- Ir2ZnSi2 (I4/mmm): ML-r2SCAN meta-GGA enthalpy of formation -0.51 eV per atom
- lead selenide (110) (Fm-3m)/Ba3Nb2O8(0001) (R-3m) interface, coincidence cell 2: ML-r²SCAN+rVV10 (remark: this method failed a lab check) work of separation 0.52 J/m2
- a-ZnInMgOx (Zn:In:Mg = 47:46:7): ML-r²SCAN+rVV10 (remark: a learned potential made the glass) elastic modulus (E) 103 GPa
- Rb2PdP2Se6 (P-1): ML-r²SCAN+rVV10 estimated band gap 1.26 eV
- ScAu (P2_1/m): ML-r2SCAN meta-GGA enthalpy of formation -0.85 eV per atom
- YSiO (P2_1/m), (10-1) facet: ML-r2SCAN meta-GGA specific surface energy 0.94 J/m2
- a-TeMgTiOx (Te:Mg:Ti = 77:17:6): an ML model of a learned potential mass density (ρ) 4.55 g/cm^3
- ZnCd2Sb4As4 (P4/ncc), T = 300 K: ML-r²SCAN+rVV10 κ_lat without phonon-isotope scattering 1.81 W/m·K